Machine-learning estimates, not calculations

Fm-3m NbC(100)/P6/mmm LaGa2(10-11) was studied in estimated r2SCAN+rVV10, where its work of separation equals 1.54 J/m².
Within estimated r2SCAN+rVV10, P63/mmc C(0001)/Pnnm FeSe2(001) (remark: this method failed a lab check: work of separation) is found to have a work of separation of 0.35 J/m².
Within estimated r2SCAN+rVV10, P63/mmc Mg(0001)/P4/mmm CoPt(001) is found to have a work of separation of 3.42 J/m².
Within estimated r2SCAN+rVV10, Fm-3m SnTe(110) on Fd-3m MgAl2O4(110) is found to have a work of separation of 0.6 J/m².
Within estimated r2SCAN+rVV10, P63/mmc C(0001)/I4/mmm RbAgO(110) (remark: this method failed a lab check: work of separation) is found to have a work of separation of 0.31 J/m².
Within estimated r2SCAN+rVV10, Cmcm CaAg(001)/P4/nmm LaOCl(001) (remark: this method failed a lab check: work of separation) is found to have a work of separation of 0.45 J/m².
Ni(111) deposited on CuAl2-type Ni2B(112) was studied in estimated r2SCAN+rVV10 (remark: this method has passed no lab check, and failed one on pairs that react), where its work of separation equals 4.22 J/m².
Within estimated r2SCAN+rVV10, Na(110) deposited on rock salt-type VN(001) (remark: this method has passed no lab check, and failed one on pairs that react) is found to have a work of separation of 0.91 J/m².
R-3 MgPSe3(0001)/R-3m KLaO2(0001) was studied in estimated r2SCAN+rVV10, where its work of separation equals 0.25 J/m².
Cu(001) deposited on TiSi2(001) (C54 type) was studied in estimated r2SCAN+rVV10 (remark: this method has passed no lab check, and failed one on pairs that react), where its work of separation equals 3.15 J/m².
Within estimated r2SCAN+rVV10, P63/mmc Ti(0001)/P63/mmc Al5C3N(0001) (remark: this method failed a lab check: work of separation) is found to have a work of separation of 2.11 J/m².
Cmcm FeAl6(100) on P6/mmm ScB2(10-11) was studied in estimated r2SCAN+rVV10, where its work of separation equals 2.63 J/m².
Fm-3m InTe(100)/Fm-3m ThSe(100) was studied in estimated r2SCAN+rVV10, where its work of separation equals 1.28 J/m².
P-3m1 SrMg2As2(0001)/Cmc21 Ag2GeS3(010) was studied in estimated r2SCAN+rVV10, where its work of separation equals 0.89 J/m².
Fm-3m ThN(111)/Pnma SrY2O4(100) was studied in estimated r2SCAN+rVV10 (remark: this method failed a lab check: work of separation), where its work of separation equals 1.31 J/m².
Mg(0001) deposited on Sr-terminated cubic perovskite-type SrMoO3(001) was studied in estimated r2SCAN+rVV10 (remark: this method has passed no lab check, and failed one on pairs that react), where its work of separation equals 0.87 J/m².